Learned estimates of DFT results for possibly hypothetical materials (not first-principles results)

ML-TASK run on AgMo2InS4 (R-3m, No. 166) finished: estimated band gap = 0.37 eV
ML-RPBE run on SrZr8Sc7Co8Ru8 (P6/mmm), (20-21) surface finished: adsorption energy of OOH by RPBE = 1.55 eV
ML-DFT-r2SCAN run on Mo2S (P-31m, No. 162) finished: mean linear thermal expansion at 300 K = 8.9 ppm/K
ML-DFT-r2SCAN run on Ta4Ti2Al3Ga3Mo3 (Cmcm), (131) surface finished: surface energy = 2.35 J/m²
ML-r2SCAN+rVV10 run on Ag3Cu3P2S8 (P1) finished: energy of formation = -0.31 eV per atom
ML-DFT-r2SCAN run on a-Sn-Zn-Zr-O (cation ratio Sn:Zn:Zr = 75:17:8) (remark: a learned potential made the glass) finished: static dielectric constant = 15.2
ML-DFT-r2SCAN run on BaGa2RuH8 (P-3m1, No. 164) finished: energy of formation = -0.27 eV per atom
ML-DFT-r2SCAN run on amorphous Sb65Al35 oxide (remark: a learned potential made the glass) finished: estimated gap with tail states = 2.64 eV
ML-DFT-HSE06 run on Ba2(BO3)F (R-3c, No. 167), (01-15) surface plane, from the bulk band edges finished: ionization potential = 5.22 eV
ML-DFT-r2SCAN run on Pd3Pt4 (C2/m) finished: resistivity at 300 K = 15.0 μΩ cm
ML-r2SCAN+rVV10 run on Sr2RuN4 (Pnma, No. 62), (110) surface plane finished: surface energy = 0.91 J/m²
ML-optB86b-vdW run on Ca2In2Te5 (P-3m1, No. 164) finished: estimated band gap = 0.00 eV
ML-DFT-r2SCAN run on Sc7Pt2S2 (Imm2, No. 44) finished: plasma frequency = 2.09 eV
ML-DFT-PBEsol run on Sc3Ti7C8 (I4/m, No. 87) finished: energy of formation = -0.79 eV per atom
ML-DFT-r2SCAN run on Sc3Si4N7 (R3m, No. 160), (0001) surface plane finished: surface energy = 0.31 J/m²
ML-r2SCAN with HSE06 band edges run on ZrAl3/ZnO(000-1) contact (remark: this method failed a lab check) finished: electron barrier = -0.09 eV
ML-r2SCAN+D4 run on Ta3Ti2P4S5 (P-1) finished: energy of formation = -1.07 eV per atom
ML-DFT-HSE06 run on KCuPaBr6 (P-31c, No. 163) finished: estimated band gap = 3.09 eV
ML-r2SCAN+rVV10 with HSE06 band edges run on P4/mmm FeNi(001) on Pnma Ca2Si(001) (remark: this method failed a lab check) finished: electron barrier = 0.45 eV
ML-DFT-r2SCAN run on iron-zirconium-boron metallic glass (59 at.% Fe, 13 at.% Zr and 28 at.% B) (remark: a learned potential made the glass) finished: density = 7.01 g/cm³
ML-r2SCAN+rVV10 run on SrAc2H8 (Immm, No. 71) finished: energy of formation = -0.66 eV per atom
ML-DFT-r2SCAN run on a-La36.1Al6.4Hf3.2O22.8N31.5 (remark: a learned potential made the glass) finished: static dielectric constant = 27.5
ML-r2SCAN+rVV10 run on KLa3In2CuTe6 (P-3m1) finished: plasma frequency = 1.46 eV
ML-DFT-r2SCAN run on YPtZn11 (C2/m, No. 12) finished: energy of formation = -0.31 eV per atom